| compound | symmetry | method | result |
|---|---|---|---|
| Ba2YVO6 | Fm-3m | ML-DFT-r2SCAN | high-frequency relative permittivity 5.48 |
| SrLa2H8 | Immm | ML-DFT-HSE06 | high-frequency relative permittivity 5.45 |
| CoAl2F9 | C2/m | ML-DFT-HSE06 | high-frequency relative permittivity 2.17 |
| HgSi4O9 | P-6c2 | ML-DFT-r2SCAN | high-frequency relative permittivity 2.88 |
| K2Ni3MoF11 | P-1 | ML-r2SCAN+U and HSE06 | high-frequency relative permittivity 2.25 |
| Zn7CuHg28As14Br28Cl | P2_1 | ML-r2SCAN and r2SCAN+rVV10 | high-frequency relative permittivity 6.51 |
| Fr3ScF6 | Fm-3m | ML-DFT-r2SCAN | high-frequency relative permittivity 2.37 |
| CdZn2Si3As6 | C2 | ML-DFT-r2SCAN | ε_elec from r2SCAN 11.3 |
| HoTi3H24N6OF19 | Cc | ML-DFT-HSE06 | high-frequency relative permittivity 2.23 |
| K3AuO2 | R-3c | ML-r2SCAN and r2SCAN+rVV10 | high-frequency relative permittivity 3.21 |
| AlCl3 | C2/m | ML-DFT-r2SCAN | ε_elec from r2SCAN 2.95 |
| RaCdH2I2 | P1 | ML-DFT-HSE06 | high-frequency relative permittivity 4.10 |